Estimates, from a fitted model

Columns: ML-estimated Debye θ [K]; ML-estimated modulus of compression [GPa]
VH6CS3O3Br is 254 17
LuCr4.5V1.5Sn6 is 315 90
Ti2AlC0.7N0.3 [P63/mmc] is 708 150
Pb0.49Bi0.51 is 109 41
As4 Hg1 S8 is 181 20
Ga1 Pt1 Sr1 is 194 75
Cl5 Pb1 Sc1 is 175 21
B1 Mn2 Pt3 is 281 200
Mg1 O1 P1 Sm1 [P4/nmm] is 415 100
ScPd2Yb is 211 100
B2 P1 S5 [I4/mcm] is 248 15
MnAs4 is 376 80
Mg1 Pd2 Tb1 is 216 90
NbOs0.8004Ni0.0696 is 342 280
Fe1 Nb2 S4 is 363 90
Zr5Ge1.38Ru1.62 is 311 140